Estimated by a model fitted to DFT

Within surrogate hybrid DFT (HSE06), the $\mathrm{Mn_{i}}$-$\mathrm{F_{O}}$ associate in monoclinic HfO$_2$ (P2$_1$/c, #14) is found to have a complex binding energy (positive if bound) for neutral pair from neutral constituents of 1.62 eV.
Within estimated hybrid DFT (HSE06), the $\mathrm{Sc_{Cd}}$-$\mathrm{Ge_{Cd}}$ associate in CdTe is found to have a complex binding energy (positive if bound) for ($\mathrm{Ge_{Cd}}$-$\mathrm{Sc_{Cd}}$)$^{•}$ from $\mathrm{Ge_{Cd}}^{×}$ + $\mathrm{Sc_{Cd}}^{•}$ of 0.16 eV.
Within ML-hybrid DFT (HSE06), As on Ge's site next to P on Ge's site in rutile GeO2 (P42/mnm) is found to have a complex binding energy (positive if bound) for neutral pair from neutral constituents of 1.1 eV.
Within estimated hybrid DFT (HSE06), the $\mathrm{N_{i}}$-$\mathrm{Ga_{O}}$ associate in α-Al$_2$O$_3$ (R$\bar{3}$c, #167) (remark: shallow levels aren't counted) is found to have a (7+/6+) charge transition level above the VBM of 0.24 eV.
Within ML-hybrid DFT (HSE06), the $\mathrm{B_{La}}$-$\mathrm{Al_{La}}$ associate in A-type La$_2$O$_3$ (remark: shallow levels aren't counted) is found to have a (3−/4−) charge transition level above the VBM of 5.17 eV.
The $\mathrm{Hf_{Ga}}$-$\mathrm{Ag_{Ga}}$ associate in beta-Ga$_2$O$_3$ (C2/m, #12) was studied in ML-estimated hybrid DFT (HSE06), where its complex binding energy (positive if bound) for ($\mathrm{Ag_{Ga}}$-$\mathrm{Hf_{Ga}}$)$^{••}$ from $\mathrm{Ag_{Ga}}^{•}$ + $\mathrm{Hf_{Ga}}^{•}$ equals -0.2 eV.
Vacancy-mediated As diffusion on the O sublattice in ZrO$_2$ (P4$_2$/nmc, #137) (tetragonal, +1 charge state) was studied in estimated hybrid DFT (HSE06), where its migration barrier equals 2.25 eV.
Within estimated hybrid DFT (HSE06), the $\mathrm{B_{Al}}$-$\mathrm{Ag_{Al}}$ associate in AlN is found to have a complex binding energy (positive if bound) for ($\mathrm{Ag_{Al}}$-$\mathrm{B_{Al}}$)$^{••}$ from $\mathrm{Ag_{Al}}^{•}$ + $\mathrm{B_{Al}}^{•}$ of 0.22 eV.
Ca on Y's site next to P on O's site in cubic Y2O3 (Ia-3) was studied in estimated hybrid DFT (HSE06), where its complex binding energy (positive if bound) for ($\mathrm{Ca_{Y}}$-$\mathrm{P_{O}}$)$^{×}$ from $\mathrm{Ca_{Y}}$′ + $\mathrm{P_{O}}^{•}$ equals 0.7 eV.
Within ML-hybrid DFT (HSE06), the $\mathrm{V_{C}}$-$\mathrm{P_{Si}}$ associate in 4H-SiC (remark: shallow levels aren't counted) is found to have a (+/0) charge transition level above the VBM of 1.88 eV.
Within surrogate DFT (r2SCAN), W migration by the interstitial mechanism in Si (Fd-3m) (diamond-cubic, charge 0) is found to have a migration barrier of 1.95 eV.
The $\mathrm{S_{N}}$-$\mathrm{P_{B}}$ associate in zinc-blende BN was studied in surrogate hybrid DFT (HSE06), where its complex binding energy (positive if bound) for ($\mathrm{P_{B}}$-$\mathrm{S_{N}}$)′ from $\mathrm{P_{B}}$′′ + $\mathrm{S_{N}}^{•}$ equals 2.77 eV.
In on Zr's site next to P on O's site in HfZrO4 (Pc) (an ordered alloy) was studied in ML-estimated hybrid DFT (HSE06) (remark: shallow levels aren't counted), where its (2+/0) charge transition level below the CBM equals 2.84 eV.
The $\mathrm{Si_{Sn}}$-$\mathrm{Al_{Sn}}$ associate in rutile SnO$_2$ was studied in estimated hybrid DFT (HSE06), where its complex binding energy (positive if bound) for E$_F$ at the CBM equals 0.07 eV.
The $\mathrm{V_{Ge}}$-$\mathrm{Sr_{Ge}}$ associate in Ge was studied in ML-hybrid DFT (HSE06) (remark: shallow levels aren't counted), where its (−/2−) charge transition level above the VBM equals 0.54 eV.
The $\mathrm{Na_{i}}$-$\mathrm{Cr_{i}}$ associate in C-type Sc$_2$O$_3$ was studied in ML-predicted hybrid DFT (HSE06), where its complex binding energy (positive if bound) for neutral pair from neutral constituents equals 0.76 eV.
The $\mathrm{Sb_{Si}}$-$\mathrm{N_{O}}$ associate in hafnon (HfSiO$_4$) was studied in ML-estimated hybrid DFT (HSE06) (remark: shallow levels aren't counted), where its (6+/5+) charge transition level below the CBM equals 6.81 eV.
Within surrogate hybrid DFT (HSE06), the $\mathrm{V_{O}}$-$\mathrm{Ga_{In}}$ associate in bixbyite In$_2$O$_3$ (Ia$\bar{3}$, #206) is found to have a complex binding energy (positive if bound) for neutral pair from neutral constituents of 0.41 eV.
Within surrogate hybrid DFT (HSE06), Au migration by the interstitial mechanism in GaSb (F-43m) (zinc-blende, charge +1) is found to have a migration barrier of 0.32 eV.
Within ML-predicted hybrid DFT (HSE06), Ag on Ga's site next to S on N's site in wurtzite GaN (P63mc) (remark: shallow levels aren't counted) is found to have a (0/−) charge transition level above the VBM of 1.15 eV.
The $\mathrm{Li_{Ti}}$-$\mathrm{Hf_{Ti}}$ associate in rutile TiO$_2$ was studied in ML-predicted hybrid DFT (HSE06) (remark: shallow levels aren't counted), where its (0/−) charge transition level below the CBM equals 3.05 eV.
The $\mathrm{Li_{i}}$-$\mathrm{Cl_{i}}$ associate in tungstenite (WS$_2$) (P6$_3$/mmc, #194) was studied in estimated hybrid DFT (HSE06), where its complex binding energy (positive if bound) for ($\mathrm{Cl_{i}}$-$\mathrm{Li_{i}}$)$^{×}$ from $\mathrm{Cl_{i}}$′ + $\mathrm{Li_{i}}^{•}$ equals 0.78 eV.
Within ML-estimated hybrid DFT (HSE06), the $\mathrm{Cu_{i}}$-$\mathrm{Si_{Zn}}$ associate in zinc-blende ZnS (F$\bar{4}$3m, #216) is found to have a complex binding energy (positive if bound) for ($\mathrm{Si_{Zn}}$-$\mathrm{Cu_{i}}$)$^{•}$ from $\mathrm{Si_{Zn}}^{×}$ + $\mathrm{Cu_{i}}^{•}$ of 1.06 eV.
The $\mathrm{Co_{i}}$-$\mathrm{Cl_{Se}}$ associate in 2H-WSe$_2$ was studied in surrogate hybrid DFT (HSE06) (remark: shallow levels aren't counted), where its (2+/+) charge transition level below the CBM equals 0.65 eV.
Within ML-predicted hybrid DFT (HSE06), the $\mathrm{P_{As}}$-$\mathrm{Mn_{In}}$ associate in CuAu-type In$_{0.5}$Ga$_{0.5}$As (modeled as an ordered alloy) (remark: shallow levels aren't counted) is found to have a (0/−) charge transition level above the VBM of 0.2 eV.
The $\mathrm{Te_{S}}$-$\mathrm{F_{S}}$ associate in 2H-MoS$_2$ was studied in surrogate hybrid DFT (HSE06) (remark: shallow levels aren't counted), where its (0/−) charge transition level above the VBM equals 1.18 eV.
Within ML-hybrid DFT (HSE06), the complex formed by a vanadium atom occupying a Si lattice site and a P atom occupying a Si lattice site in zinc-blende Si$_{0.5}$Ge$_{0.5}$ (modeled as an ordered alloy) is found to have a complex binding energy (positive if bound) for E$_F$ at the VBM of -0.11 eV.
Sc on Mg's site next to Te on O's site in MgO (Fm-3m) was studied in ML-hybrid DFT (HSE06) (remark: shallow levels aren't counted), where its (3+/2+) charge transition level above the VBM equals 0.85 eV.
The $\mathrm{W_{Al}}$-$\mathrm{Mg_{Al}}$ associate in AlAs was studied in ML-estimated hybrid DFT (HSE06), where its complex binding energy (positive if bound) for E$_F$ at midgap equals 0.42 eV.
The $\mathrm{Cu_{i}}$-$\mathrm{V_{O}}$ associate in sinoite (Si$_2$N$_2$O) was studied in estimated hybrid DFT (HSE06), where its complex binding energy (positive if bound) for ($\mathrm{V_{O}}$-$\mathrm{Cu_{i}}$)$^{×}$ from $\mathrm{V_{O}}^{×}$ + $\mathrm{Cu_{i}}^{×}$ equals 2.22 eV.
The $\mathrm{V_{Si}}$-$\mathrm{C_{O}}$ associate in α-quartz SiO$_2$ was studied in ML-hybrid DFT (HSE06) (remark: shallow levels aren't counted), where its (−/2−) charge transition level above the VBM equals 5.42 eV.
Within ML-hybrid DFT (HSE06), the $\mathrm{Fe_{i}}$-$\mathrm{Al_{Ce}}$ associate in ceria (CeO$_2$) is found to have a complex binding energy (positive if bound) for ($\mathrm{Al_{Ce}}$-$\mathrm{Fe_{i}}$)$^{•••}$ from $\mathrm{Al_{Ce}}^{×}$ + $\mathrm{Fe_{i}}^{•••}$ of 1.77 eV.